{"formula": "GaAs3S6", "sg": "P21/m", "xc": "ML-r2SCAN and r2SCAN+rVV10", "ionic permittivity": 19.4}
{"formula": "Cu2InBSe4", "sg": "I-4", "xc": "ML-DFT-r2SCAN", "ionic permittivity": 2.43}
{"formula": "Sr6N2Te3", "sg": "R-3c", "xc": "ML-r2SCAN and r2SCAN+rVV10", "ionic permittivity": 8.7}
{"formula": "CuGaCr4S8", "sg": "F-43m", "xc": "ML-r2SCAN and HSE06", "ionic permittivity": 2.23}
{"formula": "Sr2PdF6", "sg": "Cmce", "xc": "ML-DFT-r2SCAN", "ionic permittivity": 3.87}
{"formula": "SrAu2O4", "sg": "I4_1/a", "xc": "ML-DFT-r2SCAN", "ionic permittivity": 3.36}
{"formula": "CuFeUO6", "sg": "P4_2nm", "xc": "ML-r2SCAN+U and HSE06", "ionic permittivity": 19.8}
{"formula": "Y2O2(CN2)", "sg": "P-3m1", "xc": "ML-DFT-r2SCAN", "ionic permittivity": 6.7}
{"formula": "Pb2Pt3O8", "sg": "P4_2/nnm", "xc": "ML-DFT-r2SCAN", "ionic permittivity": 9.3}
{"formula": "Ni7V16O48", "sg": "P-1", "xc": "ML-r2SCAN+U+rVV10 and HSE06", "ionic permittivity": 10.1}
{"formula": "LuSeF", "sg": "I4122", "xc": "ML-DFT-r2SCAN", "ionic permittivity": 8.6}
{"formula": "Mg2Cu(PO4)2", "sg": "C2/m", "xc": "ML-DFT-r2SCAN", "ionic permittivity": 3.48}
{"formula": "ZnScON", "sg": "Pmc2_1", "xc": "ML-DFT-r2SCAN", "ionic permittivity": 7.2}
{"formula": "Sb2TeS2", "sg": "R3m", "xc": "ML-r2SCAN and r2SCAN+rVV10", "ionic permittivity": 160}
{"formula": "Ag2SnF6", "sg": "P42/mnm", "xc": "ML-DFT-r2SCAN", "ionic permittivity": 3.38}
{"formula": "Ba2NiN2", "sg": "I4/mmm", "xc": "ML-r2SCAN and HSE06", "ionic permittivity": 17.5}
{"formula": "Li3TaTe3S", "sg": "P1", "xc": "ML-r2SCAN and r2SCAN+rVV10", "ionic permittivity": 1.49}
{"formula": "BaLa2O4", "sg": "P-3", "xc": "ML-DFT-r2SCAN", "ionic permittivity": 18.8}
{"formula": "AlSbO4", "sg": "P-421m", "xc": "ML-DFT-r2SCAN", "ionic permittivity": 7.0}
{"formula": "ordered KGa0.5Al0.5Se2", "sg": "I-4", "xc": "ML-r2SCAN and r2SCAN+rVV10", "ionic permittivity": 4.42}
{"formula": "NaRhF4", "sg": "P2_1/c", "xc": "ML-DFT-r2SCAN", "ionic permittivity": 2.42}
{"formula": "ordered AgIn0.5Al0.5Se2", "sg": "I-4", "xc": "ML-DFT-r2SCAN", "ionic permittivity": 2.77}
{"formula": "Mg8BeZn7Te16", "sg": "Cmmm", "xc": "ML-DFT-r2SCAN", "ionic permittivity": 3.26}
{"formula": "KMg2P4Br2F24", "sg": "P3", "xc": "ML-r2SCAN and r2SCAN+rVV10", "ionic permittivity": 2.44}